Approximate values from a learned model for real and hypothetical materials (not first-principles results):

With ML-r2SCAN+rVV10 with HSE06 band edges, we obtain for the Cu(111)/wurtzite-structured BeO(112̄0) interface a Φ_Bn of 5.15 eV. With ML-r2SCAN+rVV10 with HSE06 band edges, we obtain for a film of P6₃/mmc Re(101̄0) on P1̄ HfZrO₄(110) [baddeleyite (110)], coincidence cell 2 (remark: this method failed a lab check) a Φ_Bn of 1.70 eV. With ML-r2SCAN with HSE06 band edges, we obtain for a Ni-for-Te substitution in CoGeTe [#61] (remark: further charges may be stable) a transition level ε(1+/0) measured from the VBM of 0.26 eV. Calculations on TaZr₂ [#139] with ML-r2SCAN, from the Fermi surface yield an average Drude plasma frequency of 5.87 eV. Calculations on the In₀.₃₇₅Al₀.₃₇₅Ga₀.₂₅As₀.₈₁₂₅P₀.₁₈₇₅/InAs₀.₈₁₂₅P₀.₁₈₇₅ heterojunction on GaAs₀.₉₃₇₅Sb₀.₀₆₂₅(001) with ML-HSE06 with spin–orbit coupling (remark: this method failed a lab check) yield a valence band offset E_v(In₀.₃₇₅Al₀.₃₇₅Ga₀.₂₅As₀.₈₁₂₅P₀.₁₈₇₅) − E_v(InAs₀.₈₁₂₅P₀.₁₈₇₅) of -0.39 eV. With ML-r²SCAN, we obtain for a Sm₃SbO₇(001) slab [#63] (from the bulk band edges) (remark: 4f levels left out) a VBM depth below vacuum of 5.27 eV. Calculations on a NdCu₂Si₂(001) slab [#139] with ML-RPBE yield a RPBE adsorption energy of CH₃ of 0.41 eV. With ML-r²SCAN, we obtain for a Mn₇BeAl₂₄(101̄) slab [#11] a surface energy σ of 1.47 J/m^2. With ML-r²SCAN, we obtain for Al₁₄Si₃O₁₄ [#36] an ε_inf of 4.26. Calculations on Cu₃TiO₅ [#4] with ML-r2SCANh (remark: without LO-TO splitting) yield a highest optical phonon frequency at Γ of 738 1/cm. With an ML model of a dielectric-dependent hybrid with spin–orbit coupling, we obtain for LaScO3/Ba0.5Ca0.5Zr0.25Hf0.75O3 on Y0.5Bi0.5ScO3(001) (remark: this method failed a lab check) a valence band offset E_v(LaScO₃) − E_v(Ba₀.₅Ca₀.₅Zr₀.₂₅Hf₀.₇₅O₃) of 0.59 eV. Calculations on a-Te₅₂Ga₃₈Sb₁₀ with ML-r2SCAN+rVV10 (remark: a learned potential made the glass) yield a ρ of 5.48 g/cm³.